Crystal  Space group  Method  Valence-band separation Ev1 − Ev2 within the VBM spin channel [eV]
triclinic C22H28MnN4O6  P-1, No. 2  ML-r²SCAN+rVV10  0.278
orthorhombic MoSe5W  P2221, No. 17  ML-r²SCAN+U  0.035
Al2Cd8CoTe6Se6  C2/c  ML-r2SCAN meta-GGA  0.045
monoclinic CaCl8OsTl2  P2/m, No. 10  ML-r²SCAN+rVV10  0.321
tetragonal MnO8S2Zn  I-4m2, No. 119  ML-r²SCAN+U  0.142
monoclinic Br4Cu2Ge6K16N2O6P2  P21/c, No. 14  ML-r²SCAN+rVV10  0.003
PbSr2Eu2Cl10  I4/mmm  ML-r²SCAN+rVV10  0.001
monoclinic FeNO4  P2/c, No. 13  ML-r²SCAN+U  0.010
triclinic C17H11F2CuN3  P-1, No. 2  ML-r²SCAN+rVV10  0.216
Li2BaCoF6  P4/mmm  ML-r²SCAN+U  0.022
CsNaFe2H8  P-3  ML-r²SCAN+U+rVV10  0.013
triclinic Br2C8CoF20O6  P-1, No. 2  ML-r²SCAN+rVV10  0.067